Estimates, from a fitted model

# ML-estimated forbidden gap [electron volts]; ML-estimated formation energy [eV per atom]; ML-estimated temperature of fusion [kelvins]; ML-estimated static dielectric constant; ML-estimated highest optical phonon frequency [cm⁻¹]
Cs2VKS4: 2.3 -1.33 1066 7.9 490
K2ZnGe3Se8: 2.3 -0.71 868 9.2 320
Cs2Ge(AsSe3)2: 1.7 -0.62 755 12.2 310
Cu1.88Ni0.12O: 2.4 -0.63 1463 7.7 620
K2Sn2IBr5: 2.4 -1.24 598 17.2 160
TlIn2O4 (R-3m): 2.3 -1.59 1567 14.9 610
Ag2BeGeTe4: 1.0 -0.17 956 12.0 450
Nd7TmFe2O15: 2.5 -3.35 2162 20.9 650
Sb2Se2.4S0.6: 1.2 -0.26 834 86 270
Ba3Sm6Nb2O17: 3.9 -3.50 2310 27.5 730
Cs2FSbBr5.04I0.96: 1.6 -1.36 625 8.4 330
Ca2As2Se3O2: 1.8 -1.55 1018 28.6 710
Bi2TeS1.7Se0.3: 0.33 -0.28 954 88 240
CeSn4P12 (Im-3): 0.64 -0.32 1040 26.2 430
Cs2ZnGe2.97Si0.03Te8: 1.1 -0.48 827 10.6 290
Hf0.47O3Ti0.53: 3.3 -2.67 1539 17.7 1000
RbPSb2O8: 3.9 -1.99 1423 9.5 1100
CuH2OP2 (Pnma): 2.0 -0.47 596 7.3 2100
CsLiCdS2 (P-3m1): 3.1 -1.24 1244 9.5 350
Mg0.48Mn0.52GeN2: 2.8 -0.59 1684 10.1 800
MnTl2SiS4: 2.4 -0.75 1023 17.9 550
K3PbBr5: 3.7 -1.63 770 9.8 150
Co2S3O8 (C2/c): 4.0 -1.34 822 6.6 1100
Cs2TiI0.1Br5.9: 1.7 -1.75 869 8.4 270
S0.2Se0.8: 2.0 0.00 470 9.7 350
YNdSe3: 1.6 -2.15 1811 19.3 220
Cs3Dy3Ta4Zn5O21: 4.2 -2.86 1813 18.9 840
Sn0.71Al0.29O2: 4.2 -2.29 2005 11.9 820
ZnO0.29S0.71: 3.0 -1.22 1721 8.8 470
Al(CuS)3: 2.1 -0.68 1296 10.2 430
BaHoAuS3: 2.4 -1.82 1564 14.5 290
Gd0.02Al1.02In1.94Ga1.02P4: 2.2 -0.49 1388 11.6 420